At the ML-r²SCAN level, a neutral Ag-site vacancy (V_Ag) in Ag₂AlInNi₂Te₆ (P4₂/mmc, #131) (Ag-rich) shows a ΔEf of 0.34 eV.

At the ML-r²SCAN level, a neutral Rh-site vacancy (V_Rh) in Ga₈Rh (I4/mcm, #140) (Rh-rich) shows a ΔEf of 2.52 eV.

At the ML-r²SCAN level, a neutral P-site vacancy (V_P) in Be₉C₃P₂ (Pnnm, #58) (P-rich) shows a ΔEf of 4.13 eV.

At the ML-r²SCAN level, a neutral Cu vacancy in La4PdCu3 (Pmm2) (Cu-rich) shows a ΔEf of 0.52 eV.

At the ML-r2SCAN+rVV10 level, a neutral Ag-site vacancy (V_Ag) in AgLa₃Sb₂Se₂ (I2₁2₁2₁, #24) (Ag-rich) shows a ΔEf of 0.26 eV.

At the ML-r²SCAN level, a neutral Co-site vacancy (V_Co) in B₄Co (Pnnm, #58) (Co-rich) shows a ΔEf of 1.69 eV.

According to ML-r2SCAN+rVV10, a neutral As-site vacancy (V_As) in AsNiSc₂ (Pmc2₁, #26) (As-rich) has a ΔEf of 4.35 eV.

At the ML-r²SCAN level, a neutral Bi-site vacancy (V_Bi) in Bi₂₅GaO₃₉ (P1, #1) (Bi-rich) shows a ΔEf of 4.39 eV.